Estimates for ideal, clean interfaces

| Crystal | Theory | Remark | Work of separation [J/m²] |
|---|---|---|---|
| cubic NdPdBi(110) on orthorhombic SrIn2O4(001) | ML-r2SCAN+rVV10 | - | 1.6 |
| hexagonal CrSi2(10-10) on cubic Na3OCl(110) | ML-r2SCAN+rVV10 | - | 2.2 |
| cubic Ti3AlN(110) on tetragonal La2O2Te(103) | ML-r2SCAN+rVV10 | this method failed a lab check: work of separation | 1.9 |
| hexagonal CrSb(0001) on cubic Ag(100) | ML-r2SCAN+rVV10 | - | 1.5 |
| tetragonal ZrS(001) on monoclinic Pt6Si5(001) | ML-r2SCAN+rVV10 | - | 1.5 |
| tetragonal Mo2N(001) on rhombohedral Ni3Se2(01-12) | ML-r2SCAN+rVV10 | - | 2.1 |
| orthorhombic ZrSi2(021) on cubic ZrC(100) | ML-r2SCAN+rVV10 | - | 2.2 |
| cubic PbS(111) on hexagonal BN(0001) | ML-r2SCAN+rVV10 | - | 0.2 |
| cubic TmIn3(100) on tetragonal ZrO2(001) | ML-r2SCAN+rVV10 | this method failed a lab check: work of separation | 1.4 |
| rhombohedral BaSnF6(01-12) on cubic YN(100) | ML-r2SCAN+rVV10 | - | 0.7 |
| hexagonal MoP(10-11) on tetragonal TiAl(101) | ML-r2SCAN+rVV10 | - | 3.9 |
| hexagonal WB2(0001) on tetragonal CuAl2(101) | ML-r2SCAN+rVV10 | - | 4.2 |
| hexagonal Sc2O2S(0001) on orthorhombic Pb3O4(110) | ML-r2SCAN+rVV10 | - | 0.5 |
| cubic Rh(100) on tetragonal ZnIn2Te4(001) | ML-r2SCAN+rVV10 | this method failed a lab check: work of separation | 2.7 |
| cubic Co2MnGe(100) on cubic VRh3(100) | ML-r2SCAN+rVV10 | - | 5 |
| Pm-3m FeCo(110) on R-3 BaSnF6(11-20) | ML-r2SCAN+rVV10 | this method failed a lab check: work of separation | 0.5 |
| Pnma Nb2C(100) on I41/amd YSi2(101) | ML-r2SCAN+rVV10 | - | 3.6 |
| hexagonal La(0001) on cubic ZnS(110) | ML-r2SCAN+rVV10 | this method failed a lab check: work of separation | 1.7 |
| Fd-3m LiGa(110) on Pnma ThSe2(101) | ML-r2SCAN+rVV10 | this method failed a lab check: work of separation | 0.9 |
| rhombohedral LaCuO3(01-12) on tetragonal Hf3Ge(110) | ML-r2SCAN+rVV10 | - | 9.5 |
| Fd-3m LaRh2(100) on I4/m Hf5Te4(110) | ML-r2SCAN+rVV10 | - | 2.3 |
| cubic Fe3O4(111) on tetragonal TaO2(100) | ML-r2SCAN+rVV10 | - | 1.7 |
| rhombohedral NaNO3(10-11) on orthorhombic CdP2(110) | ML-r2SCAN+rVV10 | - | 0.5 |
| orthorhombic LaOS(110) on trigonal ThCu2P2(0001) | ML-r2SCAN+rVV10 | - | 0.8 |
| cubic HoRh(110) on hexagonal Be(0001) | ML-r2SCAN+rVV10 | - | 2.9 |
| Zr-terminated ZrB2(0001) covered by Sc(0001) | ML-r2SCAN+rVV10 | this method has passed no lab check, and failed one on pairs that react | 3.4 |
| cubic Cu3Au(100) on cubic LuS(100) | ML-r2SCAN+rVV10 | - | 2.2 |
| tetragonal AgGaSe2(101) on orthorhombic BaTiO3(100) | ML-r2SCAN+rVV10 | - | 0.4 |
| tetragonal Ta2Ni(110) on rhombohedral Bi2Te2S(0001) | ML-r2SCAN+rVV10 | this method failed a lab check: work of separation | 2.1 |
| Rh(001) on Al-ended Nb2AlC(0001) (211 MAX structure) | ML-r2SCAN+rVV10 | this method has passed no lab check, and failed one on pairs that react | 5.8 |
| Pa-3 CuS2(110) on Pnma PtGe(101) | ML-r2SCAN+rVV10 | - | 1.3 |
| monoclinic Ta2Te3(20-1) on cubic Rh2P(111) | ML-r2SCAN+rVV10 | - | 1 |